Hf-Ru-Ga compound HfRuGa2 in P4/mmm, tetragonal, (111) slab by ML-RPBE → adsorption energy of CO calculated with the RPBE functional -1.5 eV
yttrium silicide Y12Si in Im-3, cubic, (310) slab by ML-DFT-r2SCAN → r²SCAN ΔE_ads(Cl) -3.6 eV